According to ML-DFT (r2SCAN), the calcium niobium fluoride CaNbF7 (Pa-3) (T/K = 300) has a median velocity of the phonons responsible for heat conduction of 2.1 km/s.

At the ML-r2SCAN+rVV10 level, Al6In2S9Se3 (P21/c) (T/K = 300) shows a median velocity of the phonons responsible for heat conduction of 2.1 km/s.

According to ML-r2SCAN+rVV10, Mg3Al6Po4Se8 (P-3m1) (at 300 K) has a median velocity of the phonons responsible for heat conduction of 1.7 km/s.

At the ML-DFT (r2SCAN) level, Cu2O3 (Fdd2) (at 300 K) shows a median velocity of the phonons responsible for heat conduction of 3.3 km/s.

According to ML-DFT (r2SCAN), the yttrium palladium oxide Y2PdO4 (P4/ncc) (T/K = 300) has a median velocity of the phonons responsible for heat conduction of 2.8 km/s.

According to ML-DFT (r2SCAN), KNaNd2Ge2O8 (Cm) (at 300 K) has a median velocity of the phonons responsible for heat conduction of 2.6 km/s.

At the ML-r2SCAN+U level, the cobalt manganese americium oxide CoMnAmO6 (C2/c) (T/K = 300) shows a median velocity of the phonons responsible for heat conduction of 2.8 km/s.

According to ML-r2SCAN+U, the yttrium lutetium ruthenium oxide Y2LuRu3O12 (I41/amd) (T/K = 300) has a median velocity of the phonons responsible for heat conduction of 3.1 km/s.

According to ML-DFT (r2SCAN), the strontium platinum oxide Sr6PtO8 (Fm-3m) (T/K = 300) has a median velocity of the phonons responsible for heat conduction of 2.8 km/s.

According to ML-DFT (r2SCAN), the magnesium hafnium nitride Mg4HfN4 (P-1) (T/K = 300) has a median velocity of the phonons responsible for heat conduction of 3.6 km/s.

At the ML-r2SCAN+U level, Sr3PbMn2O8 (P-1) (at 300 K) shows a median velocity of the phonons responsible for heat conduction of 2.6 km/s.

According to ML-r2SCAN+U, CeH2CP2O6 (C2/m) (at 300 K) has a median velocity of the phonons responsible for heat conduction of 2.9 km/s.

At the ML-r2SCAN+rVV10 level, Ag2Au6Se9Si4Te4Zn (I-42m) (T/K = 300) shows a median velocity of the phonons responsible for heat conduction of 1.09 km/s.

At the ML-DFT (r2SCAN) level, Al2B3H5O15Zn5 (P21) (T/K = 300) shows a median velocity of the phonons responsible for heat conduction of 3.0 km/s.

According to ML-r2SCAN+rVV10, Ca2ClF2I (P4mm) (T/K = 300) has a median velocity of the phonons responsible for heat conduction of 2.3 km/s.

According to ML-DFT (r2SCAN), the dysprosium nickel aluminum oxide Dy2NiAl8O16 (Cm) (T/K = 300) has a median velocity of the phonons responsible for heat conduction of 3.6 km/s.